Approximate values from a learned model:

Calculations on SnV2MoO6 [R3] with ML-r2SCAN+U yield a max. phonon frequency of 663 cm⁻¹. With ML-r2SCAN+rVV10, we obtain for monoclinic CdV2O6 (cadmium metavanadate) [C2/m, monoclinic] a max. phonon frequency of 987 cm⁻¹. With ML-r2SCAN+rVV10, we obtain for tetragonal CdK2Br2Cl2 [I4/mmm, tetragonal] a max. phonon frequency of 278 cm⁻¹. With ML-r2SCAN+U, we obtain for cubic Rh3CoCd2O8 [Fd-3m, cubic] a max. phonon frequency of 639 cm⁻¹. Calculations on hexagonal Al9Co3Si [P6_3/mmc, hexagonal] with ML-r2SCAN meta-GGA yield a max. phonon frequency of 454 cm⁻¹. With ML-r2SCAN+U, we obtain for monoclinic SrSn3O14P2 [P2_1/m, monoclinic] a max. phonon frequency of 1268 cm⁻¹. With ML-r2SCAN+rVV10, we obtain for Ba2AlAsSe5 [P3121] a max. phonon frequency of 410 cm⁻¹. Calculations on rhombohedral TaFe3Ge [R-3m, rhombohedral] with ML-r2SCAN meta-GGA yield a max. phonon frequency of 320 cm⁻¹. Calculations on tetragonal IrLaB [I4_1md, tetragonal] with ML-r2SCAN meta-GGA yield a max. phonon frequency of 660 cm⁻¹. With ML-r2SCAN+rVV10, we obtain for monoclinic TiHPO4 [P2_1/c, monoclinic] a max. phonon frequency of 2929 cm⁻¹. Calculations on hexagonal F2Se2 [P6_3/mmc, hexagonal] with ML-r2SCAN+rVV10 yield a max. phonon frequency of 537 cm⁻¹. With ML-r2SCAN meta-GGA, we obtain for Sr2Bi2O2Te3 [C2/m] a max. phonon frequency of 550 cm⁻¹.